Rough figures, taken from calculations and perturbed at random

| formula | symmetry | system | method | remark | result |
|---|---|---|---|---|---|
| baddeleyite-type HfO2 | - | Mg on Hf's site next to Sc on Hf's site | approximate HSE06 | the host may rearrange around Mg_Hf–Sc_Hf(+1) | +1/0 ionization level above the VBM 0.29 eV |
| wurtzite GaN | P63mc | complex of a V_Ga vacancy and a F_i interstitial | approximate HSE06 | v_Ga–F_i(-4) may not be converged; v_Ga–F_i can rearrange into a lower defect | -2/-4 ionization level above the VBM 3.41 eV |
| θ-Al2O3 | - | Si_Al-V_O pair | approximate HSE06 | - | ε(+1/0) − E_V 5.42 eV |
| bixbyite In2O3 | Ia-3 | Si on In's site next to Ti on In's site | approximate HSE06 | - | +3/+2 thermodynamic level (from VBM) 0.74 eV |